Surrogate-model predictions

Pnnm FeP2 (101) on I41/a SrWO4 (001) was studied in ML-predicted r2SCAN+rVV10, where its work of separation equals 0.7 J/m².